Values estimated by a neural network for known or invented materials

crystal	symmetry	case	functional	remark	result
3C-SiC(110)/MoN interface	-	-	ML-DFT-r2SCAN	-	interface energy per unit area -2.0 J m-2
P42/m PdS(110) on C2/c Y2MoO6(010)	-	-	ML-r2SCAN+rVV10 with HSE06 band edges	-	barrier height for holes going from PdS to Y$_2$MoO$_6$ 1.6 eV
BaV$_2$O$_2$	I4$_1$/amd	-	ML-DFT-r2SCAN	-	α$_V$/3 at 300 K 8 10⁻⁶/K
Al$_{37}$Mo$_{55}$Ni$_8$ metallic glass	-	-	ML-DFT-r2SCAN	a learned potential made the glass	material density 7.4 g/cm3
BeMg2N2	P-3m1	(10-12) surface, from the bulk band edges	ML-DFT-r2SCAN	-	ionisation energy 4.0 eV
junction between In$_{0.1875}$Ga$_{0.8125}$As$_{0.25}$Sb$_{0.75}$ and In$_{0.875}$Al$_{0.125}$As$_{0.5}$Sb$_{0.5}$ on GaSb(001)	-	-	ML-HSE06+SOC	this method failed a lab check	barrier height for holes going from In$_{0.1875}$Ga$_{0.8125}$As$_{0.25}$Sb$_{0.75}$ to In$_{0.875}$Al$_{0.125}$As$_{0.5}$Sb$_{0.5}$ 0.1 eV
amorphous P47Si32La21 oxide	-	-	ML-r2SCAN+rVV10	a learned potential made the glass	energy of formation -2.9 eV atom⁻¹
NaNiBr2Cl	P1	-	ML-DFT-r2SCAN	-	bulk modulus K 21 GPa
film of Ir(001) on CaF$_2$(111)	-	-	ML-r2SCAN+rVV10 with HSE06 band edges	-	Schottky barrier to the conduction band 4.6 eV
amorphous Ta89Ti8P3 oxide	-	-	ML-r2SCAN+rVV10	a learned potential made the glass	material density 7.1 g/cm3
Na$_5$PtRhO$_6$	C2/m	-	ML-DFT-r2SCAN	without LO-TO splitting	ω$_{max}$(Γ) 572 cm^-1
Fe2Pt3Al	C2/m	(113) surface	ML-DFT-r2SCAN	-	surface formation energy 1.8 J m-2